Crystal	Functional	Interface energy E_int [J m-2]
Sm contact on CdSe(000-1)	ML-r2SCAN	-3.17
Pd2B contact on H-terminated diamond(111)	ML-r2SCAN	0.25
CaBi2 contact on GaSb(001)	ML-r2SCAN	-0.21
HfSi2 contact on N-terminated diamond(110)	ML-r2SCAN	4.52
ErH2 contact on GaP(001)	ML-r2SCAN	-0.16
ScRh on InAlAs2(001)	ML-r2SCAN	0.46
PtSi on AlGaSb2(110)	ML-r2SCAN	0.33
Hf5Ga3 contact on AlN(10-10)	ML-r2SCAN	1.75
ScRh contact on c-BN(110)	ML-r2SCAN	2.94
RhSi contact on InAlP2(110)	ML-r2SCAN	1.21
ZrRu contact on GaSb(110)	ML-r2SCAN	0.58
ScH2 on InGaAs2(110)	ML-r2SCAN	0.33
Mg2La on AlP(110)	ML-r2SCAN	-0.49
Ti2Cu3 contact on CdZnTe2(110)	ML-r2SCAN	0.35
TiAl3 contact on 4H-SiC(000-1)	ML-r2SCAN	1.61
ZrRh3 contact on InAlP2(110)	ML-r2SCAN	-0.20
Ni2In3 contact on α-Ga2O3(11-20)	ML-r2SCAN	1.13
ScPd contact on AlGaN2(10-10)	ML-r2SCAN	-0.65
NbRh3 contact on AlN(000-1)	ML-r2SCAN	2.30
Zr3Au contact on AlN(10-10)	ML-r2SCAN	1.43
ZrVSi contact on Si(001)	ML-r2SCAN	0.81
LaSe on CdTe(110)	ML-r2SCAN	-0.13
GdB6 contact on InP(001)	ML-r2SCAN	0.44
IrSn2 contact on 3C-SiC(001)	ML-r2SCAN	1.51
ErSi on c-BN(001)	ML-r2SCAN	3.03
Zr2Si contact on ZnTe(001)	ML-r2SCAN	0.45
NiGa contact on c-BN(001)	ML-r2SCAN	4.42
ZrH contact on 6H-SiC(000-1)	ML-r2SCAN	1.02
Pt2Ge contact on diamond(111)	ML-r2SCAN	3.43
TaPd3 contact on ZnO(0001)	ML-r2SCAN	0.66
V2Ga5 contact on InGaP2(001)	ML-r2SCAN	0.83
LaC2 contact on 4H-SiC(0001)	ML-r2SCAN	1.75